{"formula": "Y4Hf3Be2TeO16", "sg": "Cmc2_1", "xc": "ML-r²SCAN + SOC", "conduction-band spin splitting Δ_c [meV]": 4.4}
{"formula": "RbPbMnBr5", "sg": "C2/c", "xc": "ML-HSE06", "refractive index anisotropy (Δn)": 0.071}